Formula  Symmetry  System  Method  Result
AgNb4Br11  Pmma  (001) surface  ML-r²SCAN+rVV10  surface formation energy 0.2 J/m²
V2AlC on H-terminated diamond(111)  -  -  ML-DFT-r2SCAN  interfacial energy 1.3 J/m²
Li2AgRuBr6Cl  R3  -  ML-r²SCAN+rVV10  isotopically pure average lattice thermal conductivity at room temperature (r2SCAN, BTE) 0.8 W/(m·K)
ZrNi on CdSe(000-1)  -  -  ML-DFT-r2SCAN  interfacial energy -0.5 J/m²